Note: every value here is a machine-learned estimate of the named method's result; none was calculated or measured. Some random noise has been added.

With ML-estimated HSE06, the pairwise binding energy for the 1NN complex of an extra Cu atom between lattice sites with the H_i defect in SiGe (F-43m) (remark: all defects neutral) is 0.98 eV.
ML-estimated HSE06 predicts the binding energy (neutral pair relative to its separate neutral parts, positive if bound) for Si2N2O containing Se occupying one O site and the In-on-N substitution as nearest neighbours to be 0.54 eV.
ML-estimated HSE06 predicts the binding energy (drop in energy from two distant neutral defects to one neutral pair) for the nearest-neighbour configuration of the Zr_Si substitutional defect and the O interstitial in silicon to be about 1.3 eV.
ML-estimated r2SCAN+rVV10 relaxed film-substrate work of separation for Fe(110) deposited over a sheet density of 1.0e15 Cl atoms per cm² on α-MoB-type MoB(112) (remark: this method has passed no lab check, and failed one on pairs that react): 0.5 J/m².
